| crystal | functional | remark | VBO (first layer relative to the second layer) [eV] |
|---|---|---|---|
| β-Al0.25Ga1.75O3/β-In0.5Ga1.5O3 heterostructure, (010) orientation, at the in-plane lattice constant of β-Al0.75Ga1.25O3 | an ML model of a dielectric-dependent hybrid with spin–orbit coupling | this method failed a lab check | -0.1 |
| β-Al0.75In0.5Ga0.75O3/β-Al1.25In0.25Ga0.5O3 heterostructure, (−201) orientation, at the in-plane lattice constant of β-AlGaO3 | an ML model of a dielectric-dependent hybrid with spin–orbit coupling | this method failed a lab check | 0.5 |
| SrZrO3/LaAlO3 heterostructure, (001) orientation, at the in-plane lattice constant of SrSnO3 | an ML model of a dielectric-dependent hybrid with spin–orbit coupling | this method failed a lab check | -0.6 |
| BaSnO3/Sr0.5Pb0.5SnO3 on BaSnO3(001) | an ML model of a dielectric-dependent hybrid with spin–orbit coupling | this method failed a lab check | -0.8 |
| La0.5Bi0.5Al0.25Sc0.75O3/Y0.5Bi0.5ScO3 on LaYO3(001) | an ML model of a dielectric-dependent hybrid with spin–orbit coupling | this method failed a lab check | -0.1 |
| β-Al0.25In0.25Ga1.5O3/β-Al1.5Ga0.5O3 on β-Al1.5Ga0.5O3(010) | an ML model of a dielectric-dependent hybrid with spin–orbit coupling | this method failed a lab check | 0.2 |
| β-Al0.5In0.5GaO3/β-Al1.5Ga0.5O3 heterostructure, (−201) orientation, at the in-plane lattice constant of β-Ga2O3 | an ML model of a dielectric-dependent hybrid with spin–orbit coupling | this method failed a lab check | 0.8 |
| Ca0.5Pb0.5TiO3/Na0.5Ag0.5SbO3 heterostructure, (001) orientation, at the in-plane lattice constant of KTaO3 | an ML model of a dielectric-dependent hybrid with spin–orbit coupling | this method failed a lab check | 0.6 |
| La0.5Bi0.5Al0.75Sc0.25O3/KTa0.75Nb0.25O3 heterostructure, (001) orientation, at the in-plane lattice constant of SrZr0.5Ti0.5O3 | an ML model of a dielectric-dependent hybrid with spin–orbit coupling | this method failed a lab check | 0.3 |
| La0.5Bi0.5InO3/La0.5Y0.5LuO3 heterostructure, (001) orientation, at the in-plane lattice constant of KTaO3 | an ML model of a dielectric-dependent hybrid with spin–orbit coupling | this method failed a lab check | 0.3 |
| Na0.5Ag0.5TaO3/Ba0.5Sr0.5Zr0.5Ge0.5O3 heterostructure, (001) orientation, at the in-plane lattice constant of NaTaO3 | an ML model of a dielectric-dependent hybrid with spin–orbit coupling | this method failed a lab check | 0.9 |
| K0.5Ag0.5NbO3/KTa0.75Sb0.25O3 heterostructure, (001) orientation, at the in-plane lattice constant of NaTa0.75Sb0.25O3 | an ML model of a dielectric-dependent hybrid with spin–orbit coupling | this method failed a lab check | 1.0 |
| PbHfO3/AgSbO3 on PbTi0.5Ge0.5O3(001) | an ML model of a dielectric-dependent hybrid with spin–orbit coupling | this method failed a lab check | 0.3 |
| Ba0.5Pb0.5ZrO3/K0.5Na0.5Ta0.5Nb0.5O3 on Ba0.5Sr0.5Hf0.75Sn0.25O3(001) | an ML model of a dielectric-dependent hybrid with spin–orbit coupling | this method failed a lab check | 0.4 |
| β-Al1.5In0.5O3/β-Al1.25Ga0.75O3 heterostructure, (001) orientation, at the in-plane lattice constant of β-Al1.25Ga0.75O3 | an ML model of a dielectric-dependent hybrid with spin–orbit coupling | this method failed a lab check | 0.1 |
| Na0.5Ag0.5TaO3/La0.5Y0.5Al0.25Sc0.75O3 heterostructure, (001) orientation, at the in-plane lattice constant of BiAl0.75Sc0.25O3 | an ML model of a dielectric-dependent hybrid with spin–orbit coupling | this method failed a lab check | 0.6 |
| Ba0.5Ca0.5Hf0.25Sn0.75O3/LaSc0.5In0.5O3 on SrZr0.5Sn0.5O3(001) | an ML model of a dielectric-dependent hybrid with spin–orbit coupling | this method failed a lab check | -0.7 |
| Sr0.5Ca0.5TiO3/Ba0.5Ca0.5TiO3 heterostructure, (001) orientation, at the in-plane lattice constant of PbSnO3 | an ML model of a dielectric-dependent hybrid with spin–orbit coupling | this method failed a lab check | 0.0 |
| NaTaO3/La0.5Bi0.5AlO3 heterostructure, (001) orientation, at the in-plane lattice constant of LSAT | an ML model of a dielectric-dependent hybrid with spin–orbit coupling | this method failed a lab check | -0.5 |
| PbTiO3/PbHfO3 on KTaO3(001) | an ML model of a dielectric-dependent hybrid with spin–orbit coupling | this method failed a lab check | 0.3 |
| SrZr0.25Hf0.75O3/K0.5Ag0.5TaO3 heterostructure, (001) orientation, at the in-plane lattice constant of GdScO3 | an ML model of a dielectric-dependent hybrid with spin–orbit coupling | this method failed a lab check | -0.6 |
| La0.5Bi0.5ScO3/KTaO3 heterostructure, (001) orientation, at the in-plane lattice constant of BaSnO3 | an ML model of a dielectric-dependent hybrid with spin–orbit coupling | this method failed a lab check | 0.6 |
| Sr0.5Pb0.5TiO3/SrTiO3 heterostructure, (001) orientation, at the in-plane lattice constant of AgTa0.25Sb0.75O3 | an ML model of a dielectric-dependent hybrid with spin–orbit coupling | this method failed a lab check | 0.8 |
| KNb0.75Sb0.25O3/LaScO3 on SrTiO3(001) | an ML model of a dielectric-dependent hybrid with spin–orbit coupling | this method failed a lab check | -0.4 |
| CaSnO3/K0.5Ag0.5TaO3 heterostructure, (001) orientation, at the in-plane lattice constant of K0.5Ag0.5TaO3 | an ML model of a dielectric-dependent hybrid with spin–orbit coupling | this method failed a lab check | -0.9 |
| Ba0.5Pb0.5Zr0.25Hf0.75O3/SrHfO3 on SrTiO3(001) | an ML model of a dielectric-dependent hybrid with spin–orbit coupling | this method failed a lab check | 1.0 |
| β-Al0.75In0.5Ga0.75O3/β-Al1.25In0.5Ga0.25O3 heterostructure, (001) orientation, at the in-plane lattice constant of β-Ga2O3 | an ML model of a dielectric-dependent hybrid with spin–orbit coupling | this method failed a lab check | 0.2 |
| KNbO3/LaAl0.5In0.5O3 heterostructure, (001) orientation, at the in-plane lattice constant of LaAl0.75Ga0.25O3 | an ML model of a dielectric-dependent hybrid with spin–orbit coupling | this method failed a lab check | 0.1 |
| NaTa0.25Sb0.75O3/PbTi0.5Ge0.5O3 on CaHfO3(001) | an ML model of a dielectric-dependent hybrid with spin–orbit coupling | this method failed a lab check | -1.6 |
| β-AlGaO3/β-Al1.5In0.5O3 heterostructure, (010) orientation, at the in-plane lattice constant of β-Al0.25Ga1.75O3 | an ML model of a dielectric-dependent hybrid with spin–orbit coupling | this method failed a lab check | 0.2 |
| β-Ga2O3/β-Al0.75In0.5Ga0.75O3 heterostructure, (010) orientation, at the in-plane lattice constant of β-Al1.25In0.25Ga0.5O3 | an ML model of a dielectric-dependent hybrid with spin–orbit coupling | this method failed a lab check | -0.1 |
| β-Ga2O3/β-Al0.5In0.5GaO3 on β-Al1.25Ga0.75O3(010) | an ML model of a dielectric-dependent hybrid with spin–orbit coupling | this method failed a lab check | -0.3 |